1. orthorhombic niobium bismuth rhodium oxide Nb$_3$BiRh$_4$O$_{15}$ (Cmcm): ML-HSE06 electronic permittivity 7.18
2. amorphous As82Mg18 oxide: ML-HSE06 (remark: a learned potential made the glass) estimated gap with tail states 4.34 eV